H8 N4 O2 Ti3 (space group P21/c, No. 14)
functional: ML-HSE06 hybrid DFT
predicted bandgap energy: 2.09 eV